Estimates for ideal, clean interfaces

{"formula": "Fd-3m Mg2GeO4(111) on Pnma SrCO3(001)", "xc": "surrogate r²SCAN+rVV10", "work of separation [J/m²]": 1.5}